Machine-learning estimates, not calculations

anatase TiO2, 1NN complex of Sr at a site normally held by Ti with an interstitial O atom / ML-HSE06 (remark: shallow levels aren't counted) / ε(+2/+1) above the valence band maximum 1.11 eV
HfO2 in Pca21, Be_Hf-O_i pair / ML-predicted HSE06 (remark: shallow levels aren't counted) / transition level above valence band (+1/0) 1 eV
diamond cubic Si in Fd-3m, Ag_Si-Fe_i pair / ML-estimated HSE06 (remark: shallow levels aren't counted) / ε(0/-1) referenced to the valence band edge 0.71 eV
cubic Sc2O3 in Ia-3, Ba_Sc-Fe_Sc pair / ML-estimated HSE06 (remark: shallow levels aren't counted) / +3/+2 charge-state transition energy above the VBM 0.01 eV
wurtzite AlN in P63mc, Ga on Al's site next to interstitial H / surrogate HSE06 (remark: shallow levels aren't counted) / ε(+1/-1) above the valence band maximum 3.28 eV
sapphire (Al2O3), interstitial N beside a F atom occupying an O site / estimated HSE06 (remark: shallow levels aren't counted) / +4/+3 level relative to the VBM 0.01 eV
wurtzite GaN in P63mc, 1NN complex of an extra H atom between lattice sites with one Re atom in place of a host Ga atom / ML-HSE06 (remark: shallow levels aren't counted) / ε(+3/+2) above the valence band maximum 0.95 eV
α-quartz GeO2 in P3121, Zn on Ge's site next to a vacancy of Ge / ML-HSE06 (remark: shallow levels aren't counted) / -1/-2 level relative to the VBM 2.98 eV
monoclinic ZrO2, N_O-W_Zr pair / ML-estimated HSE06 (remark: shallow levels aren't counted) / location of ε(+7/+6) above the valence band edge 0.54 eV
HfSiO4 in I41/amd, nearest-neighbor pair of substitutional Zn on the Si sublattice and Nb substituting for Hf / ML-HSE06 (remark: shallow levels aren't counted) / -1/-2 ionization level above the VBM 4.64 eV
4H-SiC, nearest-neighbour configuration of one O atom in place of a host Si atom and a single Be interstitial / ML-estimated HSE06 (remark: shallow levels aren't counted) / -1/-2 ionization level above the VBM 3.07 eV
InGaZnO4 in P2/m, W replacing a Ga atom beside a Mg atom occupying a Zn site, an ordered alloy / ML-HSE06 (remark: shallow levels aren't counted) / ε(+3/+2) above the valence band maximum 1.99 eV